Estimates, from a fitted model

Columns: ML-estimated highest phonon frequency [cm-1]; ML-estimated enthalpy of formation [eV/atom]; ML-estimated Debye characteristic temperature [kelvins]
EuIn2Ge2 = 200, -0.44, 217
NdBr12Au3 = 270, -0.66, 108
Lu<sub>0.98</sub>Tb<sub>0.02</sub>FeO<sub>3</sub> = 660, -2.8, 458
Ni18Bi3InS16 = 380, -0.44, 301
RbAs<sub>2</sub>O<sub>5</sub> = 1000, -1.6, 341
Zr<sub>2</sub>AlIr = 320, -0.76, 291
Ba<sub>6</sub>Ge<sub>2</sub>NH = 530, -0.63, 165
Ta0.08Ge0.92 = 270, -0.03, 333
Nb<sub>2</sub>InIr = 230, -0.37, 293